Formula	Space group	Functional	Remark	Result
CdZnTe2 (112) [zincblende (110)]/BaI2 (001) stack	-	ML-r²SCAN+rVV10	this method failed a lab check	work of separation 0.29 J/m²
GePtAsSe2	Cmc21	ML-r2SCAN	-	bulk modulus 54 GPa